Machine-learning estimates, not calculations

rhombohedral ZnPdF₆(01-12) covered by cubic TiRu(110)
functional: estimated r2SCAN+rVV10
remark: this method failed a lab check: work of separation
work of separation: 5 J/m²